Output of a DFT surrogate for materials that may not exist (not first-principles results)

When Ba6Na2AgAuO20 (Pm, monoclinic) is calculated with ML-r2SCAN meta-GGA, the valence-band hole effective mass is 7.1 m_e.